# Output of a DFT surrogate for real and hypothetical materials

ML-r²SCAN run on PrOsPO (P4/nmm) finished: reflectance (550 nm) = 41.8 %
ML-r²SCAN run on MgHf₂Cr₃ (P6̄2m) finished: reflectance (550 nm) = 52.1 %
ML-r²SCAN run on Eu₃HgO (Pm3̄m) finished: reflectance (550 nm) = 42.0 %
ML-r²SCAN run on Zr₃Sc₃GaFeIr₄ (Cmmm) finished: reflectance (550 nm) = 46.7 %
ML-r²SCAN run on CaMnPd (Pnma) finished: reflectance (550 nm) = 53.0 %
ML-r²SCAN run on PtMgSi (Pnma) finished: reflectance (550 nm) = 57.1 %
ML-r²SCAN run on MgTaNb2 (P4/mmm) finished: reflectance (550 nm) = 57.1 %
ML-r²SCAN run on Sr₂Li₂In₃ (C2/m) finished: reflectance (550 nm) = 57.4 %
ML-r²SCAN run on La₃YAl₂Ga₂ (Pbam) finished: reflectance (550 nm) = 57.1 %
ML-r2SCAN+rVV10 run on La9Nd2Sn4Te3Pb3 (Cm) finished: reflectance (550 nm) = 40.3 %
ML-r²SCAN run on SrScRh₂ (P4/mmm) finished: reflectance (550 nm) = 46.5 %
ML-r²SCAN run on TiNbAl (Cmcm) finished: reflectance (550 nm) = 56.2 %